A fitted model's guesses for real and hypothetical materials:

| formula | symmetry | method | valence-band spin-splitting strength αv [eV Å] |
|---|---|---|---|
| In2Nb3I9 | P-4 | ML-r²SCAN with spin–orbit coupling | 0.1253 |
| Cl6V2NPt | Fm-3m | ML-r²SCAN with spin–orbit coupling | 0.0000 |